Crystal & Theory & Remark & Threshold voltage shift [V] \\
\hline
amorphous SiO$_2$/HfO$_2$ with a mixed-oxide dipole layer (75% Ge, 25% Sc) & ML-r2SCAN & a learned potential made the glass; this method failed a lab check; the HfO2 is largely crystalline & -0.074 \\
amorphous SiO$_2$/HfO$_2$ with a mixed-oxide dipole layer (75% Ta, 25% Rb) & ML-r2SCAN & a learned potential made the glass; this method failed a lab check; the HfO2 is largely crystalline & -0.809 \\
amorphous SiO$_2$/HfO$_2$ with a mixed-oxide dipole layer (50% Al, 50% V) & ML-r2SCAN & a learned potential made the glass; this method failed a lab check; the HfO2 is largely crystalline & 0.029 \\
amorphous SiO2/HfO2 with an oxide layer of 50% Ga and 50% Sn & ML-r2SCAN & a learned potential made the glass; this method failed a lab check; the HfO2 is largely crystalline & 0.045 \\